These calculated values have been blurred a little, so none is exact

polar orthorhombic hafnium dioxide (space group Pca2_1), aluminum–silicon complex (AlHf–SiHf) by approximate HSE06 hybrid DFT => transition level above valence band (-1/-3) 5.18 eV
m-zirconium oxide, aluminum–carbon complex (AlZr–CO) by approximate HSE06 hybrid DFT => binding energy (positive if they attract) (Al_Zr(-1) + C_O(+2) → Al_Zr–C_O(+1)) 2.09 eV
hexagonal gallium(III) nitride, beryllium–vacancy complex (BeGa–VGa) by approximate HSE06 hybrid DFT (remark: Be_Ga–v_Ga(+1) can rearrange into a lower defect; the host may rearrange around Be_Ga–v_Ga(+1); Be_Ga–v_Ga(0) can rearrange into a lower defect; Be_Ga–v_Ga can rearrange into a lower defect) => transition level above valence band (+1/0) 0.67 eV
4H-SiC (space group P63mc), Si on C's site next to interstitial F by approximate HSE06 hybrid DFT => binding energy (positive if they attract) (Si_C(+1) + F_i(+1) + h⁺ → Si_C–F_i(+3)) 1.96 eV